ZrHPoCl (#160)
functional: ML-r2SCAN+rVV10
mean electron mass: 0.73 m_e

K3BiCl6 (#84)
functional: ML-r2SCAN+rVV10
mean electron mass: 1.69 m_e

Sr3La2(SeS3)6 (R-3c)
functional: ML-r2SCAN
mean electron mass: 2.9 m_e

SeO3 (#52)
functional: ML-r2SCAN
mean electron mass: 0.65 m_e